Predictions of a model fitted to DFT for possibly hypothetical materials (not simulated directly):

rhombohedral As6Os5PbS12 (R3) was studied in ML-r2SCAN+rVV10, where its ab-plane hole mass equals 1.6 mₑ.
trigonal Mn4B2ClO6F (P-3m1) was studied in ML-r2SCAN, where its ab-plane hole mass equals 5 mₑ.
Dy2O2S (P-3m1) was studied in ML-r2SCAN, where its ab-plane hole mass equals 0.7 mₑ.
Within ML-r2SCAN, trigonal Mg2SnF6 (P-31m) is found to have an ab-plane hole mass of 1.6 mₑ.
Within ML-r2SCAN+rVV10, tetragonal SrAl2Te4 (I4/m) is found to have an ab-plane hole mass of 0.7 mₑ.
Within ML-r2SCAN, trigonal K4Na2Hf3P6O24 (P-3) is found to have an ab-plane hole mass of 15 mₑ.
KRbNb3PdF15 (P312) was studied in ML-r2SCAN, where its ab-plane hole mass equals 27 mₑ.
Within ML-r2SCAN, tetragonal ordered CuIn0.5Al0.5Se2 (I-4) is found to have an ab-plane hole mass of 0.9 mₑ.
Within ML-r2SCAN+U, HoGaTeO6 (P-31c) is found to have an ab-plane hole mass of 8 mₑ.
rhombohedral Sr4Nb2WO12 (R3m) was studied in ML-r2SCAN, where its ab-plane hole mass equals 2.9 mₑ.
Within ML-r2SCAN+rVV10, rhombohedral Rb2PbHgBr6 (R-3) is found to have an ab-plane hole mass of 0.7 mₑ.
tetragonal ordered NaSr0.25Ca0.75As (P4/nmm) was studied in ML-r2SCAN+rVV10, where its ab-plane hole mass equals 1.0 mₑ.
trigonal Re3SeBr6Cl (P3m1) was studied in ML-r2SCAN+rVV10, where its ab-plane hole mass equals 9 mₑ.
tetragonal TlSr2BiO5 (P4/mmm) was studied in ML-r2SCAN+U, where its ab-plane hole mass equals 0.6 mₑ.
Within ML-r2SCAN, Ba4AcTiNb3O15 (P3m1) is found to have an ab-plane hole mass of 3 mₑ.
tetragonal TiCd2GaSe4 (I-42m) was studied in ML-r2SCAN+rVV10, where its ab-plane hole mass equals 3 mₑ.
Within ML-r2SCAN+rVV10, trigonal CsLi2PuRhCl10 (P-31c) is found to have an ab-plane hole mass of 10 mₑ.
Within ML-r2SCAN, trigonal Rb2NaNpO6 (P31m) is found to have an ab-plane hole mass of 6 mₑ.
ZrC (P63mc) was studied in ML-r2SCAN, where its ab-plane hole mass equals 0.8 mₑ.
tetragonal HfZr2Ni4Bi2Sb2 (I-42m) was studied in ML-r2SCAN, where its ab-plane hole mass equals 0.6 mₑ.
Within ML-r2SCAN+U, tetragonal ZnSbAsO6 (I4_1/amd) is found to have an ab-plane hole mass of 4 mₑ.
trigonal Mg2PbF6 (P-31m) was studied in ML-r2SCAN, where its ab-plane hole mass equals 1.5 mₑ.
rhombohedral PbBi6Se10 (R-3m) was studied in ML-r2SCAN+rVV10, where its ab-plane hole mass equals 0.3 mₑ.
Within ML-r2SCAN+rVV10, rhombohedral Lu2Hg3TePbS6 (R-3) is found to have an ab-plane hole mass of 0.8 mₑ.